To the reader: each result here is what a machine-learned model estimates the named functional would give, not a calculation or measurement. Some random noise has been added.

For the Mo_i defect held at the dopant-decorated vacancy Mg3V in silicon, the ML-predicted HSE06 interstitial trapping energy (energy before capture minus energy after, neutral charge states throughout) is 2.5 eV.
This section concerns a vacancy with one Be and two Ge on neighbouring lattice sites in Si (Fd-3m), whose overall cluster binding energy (all species neutral, positive when more stable than the fully separated parts) in ML-predicted HSE06 is 2.3 eV.
ML-predicted HSE06 predicts the attachment energy (one extra neutral interstitial joining a neutral cluster, positive if bound) for an extra Mo atom between lattice sites added to the vacancy-centred Te3V cluster in silicon to be 1.4 eV.
Next is Au(111) in contact with rock salt-type NbC(110) across an interface containing F at a dose of 4.0e14 cm^-2 (remark: not checked against measurements), where ML-predicted r2SCAN puts the relaxed separation work at 1.2 J/m².
The ML-predicted r2SCAN data give the interfacial segregation energy (energy at the preferred interface site, taking the semiconductor interior as zero) for Al at an interstitial site at the plane of contact between PtGe2 and Ge(111) (remark: an idealized interface) as -3.1 eV.
We consider P substituting for O and an interstitial Hf atom side by side in Ga2O3, for which the ML-predicted HSE06 neutral-pair binding energy (positive when the pair is more stable than its separate neutral parts) is about 1.7 eV.
For the binding energy (separated minus paired, all defects neutral) for the In-on-Zn substitution adjacent to one Cu atom in an interstitial position in ZnTe (F-43m), the ML-predicted HSE06 value is 0.36 eV.
Next is SrMoO3(110) (cubic perovskite structure) coated with Ag(001), with an amount of H equivalent to 0.19 ML at the boundary (remark: this method has passed no lab check, and failed one on pairs that react), where ML-predicted r2SCAN+rVV10 puts the relaxed work of separation (impurity left on the energetically preferred surface) at 0.8 J/m².
ML-predicted r2SCAN puts the segregation energy (energy change on moving the dopant from inside the semiconductor to its most stable interface site) for substitutional Al on the Si site at the interface that Si(001) forms with V2C (remark: an idealized interface) at -1.6 eV.
Density functional theory with ML-predicted r2SCAN puts the work of separation (relaxed, with the impurity staying on whichever surface gives the lower energy) for the Ag(111)/Ta3N5(110) (pseudobrookite structure) interface with 6.2e14 atoms/cm² of Zr (remark: not checked against measurements) at about 1.7 J/m².
This section concerns the Sb (arsenic type)/SiGe(110) heterointerface hosting the C-on-Si substitution (remark: an idealized interface), whose best-site segregation energy in ML-predicted r2SCAN is -0.6 eV.
Within ML-predicted HSE06, the defect-defect binding energy for the nearest-neighbour pair of the Ca_Ge substitutional defect and an extra Pt atom between lattice sites in SiGe, ordered as zinc blende (the real alloy is random) (remark: all defects neutral) comes to about 2.91 eV.
The ML-predicted HSE06 result for the pair binding energy (neutral charge states, negative if unbound) of one In atom in place of a host Si atom paired with substitutional Sr at nearest-neighbour distance in Si is 1.1 eV.
The ML-predicted r2SCAN+rVV10 data give the relaxed separation work for an interface holding an amount of S equivalent to 0.89 ML between Ag(111) and ZrO2(-111) (baddeleyite structure) (remark: this method failed a lab check: a work of adhesion's change between two substrates) as 0.54 J/m².
If ML-predicted HSE06 is used for Si containing Sc at a site normally held by Si and a substitutional Bi atom as nearest neighbours, the resulting pair binding strength (energy by which the neutral pair lies below its separate neutral constituents) is about 1.9 eV.
For the segregation energy (best interface site versus semiconductor bulk, negative values favour pile-up) for Ag at an interstitial site at an interface site in the Y3Si5 (AlB2 type with ordered vacancies)/Ge(110) stack (remark: an idealized interface), the ML-predicted r2SCAN value is about -2.2 eV.
